ML estimates for materials that may not exist

We ran ML-r2SCAN on amorphous Al45Si36Y19 oxide (remark: a learned potential made the glass) and found that its predicted gap with tail states is 4.51 eV.
We ran ML-r2SCAN on a learned potential's paths on interstitial Gd (Gd_i) diffusion in LaGd2Zr6CuNi3O21 (C2, monoclinic) (ion charge: 2, path: the easiest) and found that its migration energy ΔEm is 1.58 eV.
When the (103) surface of SiTc6P2 (P4/mmm) is calculated with ML-r2SCAN, the adsorption energy of CO calculated with the r²SCAN functional is -2.29 eV.
When monolayer PbI2 on Cd(0001) is calculated with ML-r2SCAN+rVV10, the unrelaxed separation energy per unit area is 0.26 J/m2.